Output of a DFT surrogate for materials that may not exist (not simulated directly):

La₅Bi₄Te in #71 by ML-r2SCAN → formation energy from the elements -1.4 eV atom⁻¹
junction between MgSe and Al₀.₃₇₅Ga₀.₆₂₅As₀.₆₈₇₅P₀.₃₁₂₅ on a (001) GaAs substrate by ML-HSE06 + spin-orbit coupling (remark: this method failed a lab check) → electron barrier from MgSe into Al₀.₃₇₅Ga₀.₆₂₅As₀.₆₈₇₅P₀.₃₁₂₅ 0.0 eV
Pm-3m YZn(111) on Fm-3m CaS(100) by ML-r²SCAN+rVV10 with HSE06 band edges (remark: this method failed a lab check) → n-SBH 0.4 eV
Te dissolved in Co at 850 K by ML-r2SCAN → grain boundary segregation free energy -0.8 eV
Mg(0001) in contact with B₂O₃(011̄1) by ML-r²SCAN+rVV10 with HSE06 band edges → n-SBH 2.5 eV
TiSe₂–1L Sb₂Te₃ interface by ML-r²SCAN+rVV10 → unrelaxed work of separation W_sep 0.3 J/m2
Mn dissolved in Ti at 500 K by ML-r2SCAN → grain boundary segregation free energy -0.2 eV
Sr₂CuSi₂O₇ in #113 by ML-r2SCAN → electronic dielectric constant 3.1
amorphous Hf52Si33Ga15 oxide by ML-r²SCAN+rVV10 (remark: a learned potential made the glass) → formation energy -3.2 eV atom⁻¹
amorphous Zr73Zn27 by ML-r2SCAN (remark: a learned potential made the glass; the modulus is about 15% above a fully relaxed glass's) → elastic modulus (E) 74 GPa
Ba₂TiSiP₄ in #122 by ML-r²SCAN, quasi-harmonic to first order → direction-averaged linear expansion coefficient α_L(300 K) computed with the r2SCAN functional 11 10⁻⁶/K
junction between KₓAg₁₋ₓNbO₃ (x = 0.5) and KTaₓNb₁₋ₓO₃ (x = 0.5) on a (001) BiScO₃ substrate by an ML model of a dielectric-dependent hybrid + spin-orbit coupling (remark: this method failed a lab check) → hole barrier from K₀.₅Ag₀.₅NbO₃ into KTa₀.₅Nb₀.₅O₃ 0.3 eV
SbTb5Te4 in I4/m, (110) surface by ML-r²SCAN+rVV10 → vacuum work function 3.0 eV
junction between In₀.₅Al₀.₃₇₅Ga₀.₁₂₅As and AlₓGa₁₋ₓSb (x = 0.125) on a (001) GaSb substrate by ML-HSE06 + spin-orbit coupling (remark: this method failed a lab check) → hole barrier from In₀.₅Al₀.₃₇₅Ga₀.₁₂₅As into Al₀.₁₂₅Ga₀.₈₇₅Sb -0.6 eV
Zr₂PdAs in #11, V_{As}⁰, As-rich by ML-r2SCAN → formation enthalpy 4.2 eV
amorphous Se₀.₄₅Te₀.₃₆As₀.₁₁Si₀.₀₈ by ML-r²SCAN+D3 (remark: a learned potential made the glass) → predicted E_g excluding tail states 1.3 eV
ZnS0.9375Se0.0625/MgS on ZnS0.5Se0.5(001) by ML-HSE06 + spin-orbit coupling (remark: this method failed a lab check) → hole barrier from ZnS₀.₉₃₇₅Se₀.₀₆₂₅ into MgS 1.1 eV
AgGdSe₂ in #166 by ML-r²SCAN+rVV10 → electron effective mass 1.0 m_0
amorphous Sr54Co46 oxide by ML-r²SCAN+rVV10 (remark: a learned potential made the glass) → elastic modulus (E) 57 GPa
Rb₄HfCo₇F₂₂ in #12 by ML-r²SCAN+U → hole mass 30 m_0
Tm₉Mn₄Fe₂Ge₉ in #72 by ML-r2SCAN → elastic shear modulus 63 GPa
TaFe4B in P6/mmm by ML-r2SCAN → elastic shear modulus 113 GPa
VRu₂Re in #64 by ML-r2SCAN → predicted band gap 0.0 eV
SrCuSb₂O₅ in #2 by ML-r2SCAN → K_0 43 GPa
cubic PrB₆(111)/cubic perovskite RbCaF₃(100) interface by ML-r²SCAN+rVV10 with HSE06 band edges (remark: this method failed a lab check; 4f levels left out) → n-SBH 2.7 eV
Nb₃Te₂ (2L) by ML-r²SCAN+rVV10 (remark: this method failed a lab check) → work of adhesion (W_ad) 0.45 J/m2
CaBi₂O₄ in #15, (021) facet by ML-r2SCAN → VBM depth below vacuum 5.1 eV
CaFeNOF6 in Pnma by ML-HSE06+D3 → predicted band gap 4.3 eV
Sn(100) on ZrO2(100) (polar orthorhombic hafnia structure) by ML-r²SCAN+rVV10 with HSE06 band edges → n-SBH 1.3 eV
Gd₂CoMg₄Ge₂ in #139 by ML-r2SCAN → K_0 65 GPa
Cd2PCl in P-4m2, (001) surface by an ML model of the study of adsorption in HSE06+D4 (starting from r²SCAN's structures) → H* adsorption energy ΔE_ads (hybrid DFT, HSE06+D4) 1.0 eV
Ba₈GeN₂ in #12 by ML-r²SCAN+rVV10 → predicted band gap 0.0 eV